Surrogate-model predictions for real and hypothetical materials.

Calculations on interstitial Li in Zn4Se3S (R3m) with an ML model of the study of a defect (r2SCAN, against HSE06's band edges) (remark: further charges may be stable) yield a defect's formation energy in mid-gap, under the growth that favours it of 0.34 eV.

With ML-r2SCAN+U+rVV10, we obtain for MnSiO$_4$ (C2/m) (at 300 K) an isotopically pure lattice thermal conductivity of 57 W/(m K).

With ML-r²SCAN, we obtain for V$_2$WCr$_3$ (Cmmm) a shear modulus of 77 GPa.

With ML-r2SCAN with HSE06's shift, we obtain for amorphous Nb51Hf31Ta18 oxide (remark: a learned potential made the glass; this method failed a lab check) a predicted Tauc gap of 4.32 eV.